compound & space group & case & functional & remark & result \\
\hline
FrSbCl6 & C2/c & (100) surface, from the bulk band edges & ML-DFT-HSE06 & - & ionization potential 7.89 eV \\
K3H(CO3) & R-3c & (11-23) surface & ML-DFT-r2SCAN & - & ionization potential 3.23 eV \\
ordered Mg0.5Cd0.5Se & Pmn21 & native Se interstitial (Se_i) & ML-DFT-HSE06 & further charges may be stable & (+/0) defect level above the top of the valence band 0.37 eV \\
YCI homobilayer & - & - & ML-r2SCAN+rVV10 & this method failed a lab check & work of separation 0.238 J/m2 \\